Surrogate-model predictions for possibly hypothetical materials (not simulated directly).

When MnFe2Zn3 (space group P4/mmm) is calculated with ML-r²SCAN, the magnetization is 1.22 T.
We ran ML-r²SCAN on La<sub>3</sub>Co<sub>3</sub>Ag (space group P6<sub>3</sub>/m) and found that its interband ε<sub>2</sub> at 1.5 eV is 29.
We ran ML-r²SCAN on TiVSi (space group Pnma) and found that its interband ε<sub>2</sub> at 0.5 eV is 58.
When Y5Pd3 (space group P63/mcm) is calculated with ML-r²SCAN, the interband ε<sub>2</sub> at 0.5 eV is 75.
We ran ML-r²SCAN on AuCoZnLa4Ca4 (space group C2/m, No. 12) and found that its reflectivity at 633 nm is 60 %.
We ran ML-r2SCAN+rVV10 on Ni<sub>2</sub>AgTe (space group P4/mmm) and found that its smallest principal Drude plasma energy ħω_p is 4.0 eV.
We ran ML-r2SCAN+rVV10 with HSE06 band edges on 6H SiC(0001)B contacted by cubic RuAl(111) (remark: this method failed a lab check) and found that its Φ<sub>Bp</sub> is 1.5 eV.
We ran ML-r²SCAN on Ti2Sb2Bi (space group P-6m2) and found that its cohesion energy is 3.7 eV per atom.
We ran ML-r²SCAN on Ti2GeN (space group P63/mmc) and found that its constant-volume specific heat capacity at 298 K is 0.45 kJ/(kg K).
When Hf<sub>2</sub>Rh<sub>3</sub>Zn (space group I-4m2) is calculated with ML-r²SCAN, the reflectance at the local minimum of the reflection spectrum is 40 %.
We ran ML-r²SCAN on V<sub>4</sub>Mo<sub>3</sub>Ru (space group Pmmm) and found that its second-order elastic constant C<sub>12</sub> is 152 GPa.
We ran ML-r2SCAN+rVV10 on Na(110) on LiCl(110) (rock salt structure) (remark: this method failed a lab check) and found that its interfacial work of adhesion (bounded above by 2γ of the metal) is 0.28 J m⁻².
When YPdRe<sub>2</sub> (space group Cmcm) is calculated with ML-r²SCAN, the interband ε<sub>2</sub> at 0.5 eV is 59.
When ScWN<sub>3</sub> (space group Pm) is calculated with ML-r2SCAN shifted to the HSE06 gap, the real part of the complex refractive index at 589 nm is 3.1.
We ran ML-r2SCAN+rVV10 on Sc<sub>2</sub>VIn<sub>2</sub>Ag<sub>2</sub>Te<sub>5</sub>S<sub>4</sub> (space group Pna2<sub>1</sub>) and found that its n-type DOS effective mass is 2.6 m₀.
When Fr<sub>5</sub>Au<sub>3</sub>O<sub>2</sub> (space group Pbam) is calculated with ML-r2SCAN+rVV10, the cohesion energy is 3.0 eV per atom.